Surrogate-model predictions

1. P-421c Pd4Se(110) on I4/m Nb5Te4(110): surrogate r²SCAN+rVV10 interfacial work of separation 2.28 J m⁻²
2. TiRu(111) [Pm-3m] covered by Ga(100) [Cmce]: surrogate r²SCAN+rVV10 interfacial work of separation 4.19 J m⁻²
3. RuSi(100) [P213] covered by Pt2Ge(10-11) [P-62m]: surrogate r²SCAN+rVV10 (remark: this method failed a lab check: work of separation) interfacial work of separation 3.37 J m⁻²
4. UO3(110) [Pm-3m] covered by Zr5Al3C(10-10) [P63/mcm]: surrogate r²SCAN+rVV10 (remark: this method failed a lab check: work of separation) interfacial work of separation 2.64 J m⁻²
5. 4H SiC(0001)A on P-3m1 SnS2(0001): surrogate r²SCAN+rVV10 interfacial work of separation 1.52 J m⁻²
6. Pb(111) on top of Sn-terminated SrSnO3(010): surrogate r²SCAN+rVV10 (remark: this method failed a lab check: a work of adhesion's change between two substrates) interfacial work of separation 0.94 J m⁻²
7. RuAl(110) on MoN(10−11) (δ-MoN structure): surrogate r²SCAN+rVV10 (remark: this method has passed no lab check, and failed one on pairs that react) interfacial work of separation 3.77 J m⁻²
8. ThSe2(101) [Pnma] covered by PdCu3(100) [Pm-3m]: surrogate r²SCAN+rVV10 (remark: this method failed a lab check: work of separation) interfacial work of separation 1.61 J m⁻²
9. TaN(10-10) [P-6m2] covered by Ti3AlC2(0001) [P63/mmc]: surrogate r²SCAN+rVV10 interfacial work of separation 4.39 J m⁻²
10. Li2S(111) [Fm-3m] covered by Er(0001) [P63/mmc]: surrogate r²SCAN+rVV10 (remark: this method failed a lab check: work of separation) interfacial work of separation 0.84 J m⁻²
11. Al(111) on top of SnO2(100): surrogate r²SCAN+rVV10 (remark: this method failed a lab check: a work of adhesion's change between two substrates) interfacial work of separation 3.29 J m⁻²
12. Cr(110) on HfGeO4(001) (scheelite structure): surrogate r²SCAN+rVV10 (remark: this method failed a lab check: a work of adhesion's change between two substrates) interfacial work of separation 2.53 J m⁻²
13. Zr3GeO8(001) [I-42m] covered by Co2B(110) [I4/mcm]: surrogate r²SCAN+rVV10 (remark: this method failed a lab check: work of separation) interfacial work of separation 2.22 J m⁻²
14. Pd2B(101) [Pnnm] covered by Ni3C(11-23) [R-3c]: surrogate r²SCAN+rVV10 interfacial work of separation 3.63 J m⁻²
15. TiAl(101) on top of Ta3N5(011): surrogate r²SCAN+rVV10 (remark: this method failed its lab check) interfacial work of separation 2.4 J m⁻²
16. Ga(010) on top of GaN(10−10): surrogate r²SCAN+rVV10 (remark: this method failed its lab check) interfacial work of separation 1.97 J m⁻²
17. Ca2AsI(0001) [R-3m] covered by FeAl6(001) [Cmcm]: surrogate r²SCAN+rVV10 (remark: this method failed a lab check: work of separation) interfacial work of separation 0.29 J m⁻²
18. Co(111) [Fm-3m] covered by Y5Ge3(0001) [P63/mcm]: surrogate r²SCAN+rVV10 interfacial work of separation 2.93 J m⁻²
19. Ni(001) on top of Ni2Si(101): surrogate r²SCAN+rVV10 (remark: this method has passed no lab check, and failed one on pairs that react) interfacial work of separation 4.44 J m⁻²
20. CaIr2P2(10-10) [P3221] covered by Nb(110) [Im-3m]: surrogate r²SCAN+rVV10 (remark: this method failed a lab check: work of separation) interfacial work of separation 2.81 J m⁻²
21. CaSnO3(010) [Pnma] covered by SrNbO3(101) [Pnma]: surrogate r²SCAN+rVV10 (remark: this method failed a lab check: work of separation) interfacial work of separation 3.08 J m⁻²
22. RuTe2(100) [Pa-3] covered by PaIr3(100) [Pm-3m]: surrogate r²SCAN+rVV10 (remark: this method failed a lab check: work of separation) interfacial work of separation 2.45 J m⁻²
23. Zr3Te(110) [I-4] covered by ScSi(111) [Cmcm]: surrogate r²SCAN+rVV10 interfacial work of separation 2.88 J m⁻²
24. Cu(001) on Si-ended Ti3SiC2(0001) (312 MAX structure): surrogate r²SCAN+rVV10 (remark: this method has passed no lab check, and failed one on pairs that react) interfacial work of separation 3.35 J m⁻²
25. TaN(100) [Fm-3m] covered by Sr3SnO(100) [Pm-3m]: surrogate r²SCAN+rVV10 interfacial work of separation 1.31 J m⁻²
26. PbCl2(100) [Pnma] covered by CuRhO2(10-14) [R-3m]: surrogate r²SCAN+rVV10 interfacial work of separation 0.78 J m⁻²
27. Ba2CaWO6(110) [I4/m] covered by CsCl(110) [Pm-3m]: surrogate r²SCAN+rVV10 interfacial work of separation 0.54 J m⁻²
28. Fe(100) [Im-3m] covered by ErAs(100) [Fm-3m]: surrogate r²SCAN+rVV10 interfacial work of separation 2.77 J m⁻²
29. BeO(10-10) [P63mc] covered by NiSb(0001) [P63/mmc]: surrogate r²SCAN+rVV10 (remark: this method failed a lab check: work of separation) interfacial work of separation 1.14 J m⁻²
30. P4/mmm BaNb7O9(001) on P-3m1 Ta2C(0001): surrogate r²SCAN+rVV10 interfacial work of separation 2.07 J m⁻²
31. P(010) [Cmce] covered by Cu2CdSnTe4(001) [I-42m]: surrogate r²SCAN+rVV10 interfacial work of separation 0.35 J m⁻²
32. LaRh(111) [Cmcm] covered by NiB(010) [Cmcm]: surrogate r²SCAN+rVV10 interfacial work of separation 2.91 J m⁻²